Surrogate-model predictions

compound	method	remark	W$_{sep}$ [J/m^2]
Sr$_{3}$BiN(110) [Pm$\bar{3}$m] on Si(110) [Fd$\bar{3}$m]	estimated r²SCAN+rVV10	-	1.36
CaAgAs(10$\bar{1}$0) [P$\bar{6}$2m] on SrCuAs(0001) [P6$_{3}$/mmc]	estimated r²SCAN+rVV10	-	1.7
VN(100) [Fm$\bar{3}$m] on Ba$_{2}$PCl(10$\bar{1}$4) [R$\bar{3}$m]	estimated r²SCAN+rVV10	this method failed a lab check: work of separation	0.76
AlAs(111)B [F$\bar{4}$3m] on TlInSe$_{2}$(100) [I4/mcm]	estimated r²SCAN+rVV10	-	0.84
SrGa$_{4}$(101) [I4/mmm] on LaMg(100) [Pm$\bar{3}$m]	estimated r²SCAN+rVV10	-	2.61
Co$_{2}$MnAl(110) [Fm$\bar{3}$m] on Co$_{2}$FeAl(110) [Fm$\bar{3}$m]	estimated r²SCAN+rVV10	-	5.62
R-3m Bi3Se4(0001) on P213 RhSi(111)	estimated r²SCAN+rVV10	-	1.76
YSi(001) [Cmcm] on Ta$_{4}$N$_{5}$(100) [I4/m]	estimated r²SCAN+rVV10	-	2.16
NaCl(110) [Fm$\bar{3}$m] on Cu$_{2}$ZnSnSe$_{4}$(100) [I$\bar{4}$]	estimated r²SCAN+rVV10	-	0.3
V$_{3}$Ge(100) [Pm$\bar{3}$n] on TaMoN(001) [P4/nmm]	estimated r²SCAN+rVV10	-	2.61
I4/mcm Nb5Si3(101) on P-62m TaN(10-10)	estimated r²SCAN+rVV10	-	4.76
TiRe(111) [Pm$\bar{3}$m] on TiTc(111) [Pm$\bar{3}$m]	estimated r²SCAN+rVV10	-	8.31
C2/m Ni3Sn4(001) on Fm-3m ScSe(100)	estimated r²SCAN+rVV10	-	1.31
Im-3m Nb(110) on I4/mmm TiGa3(112)	estimated r²SCAN+rVV10	-	3.65
Si(100) [Fd$\bar{3}$m] on BeTe(110) [F$\bar{4}$3m]	estimated r²SCAN+rVV10	-	1.04
Nb(110) [Im$\bar{3}$m] on BaSiF$_{6}$(11$\bar{2}$0) [R$\bar{3}$m]	estimated r²SCAN+rVV10	this method failed a lab check: work of separation	0.51
CdSe(10$\bar{1}$0) [P6$_{3}$mc] on BaTiF$_{6}$(11$\bar{2}$0) [R$\bar{3}$m]	estimated r²SCAN+rVV10	-	0.26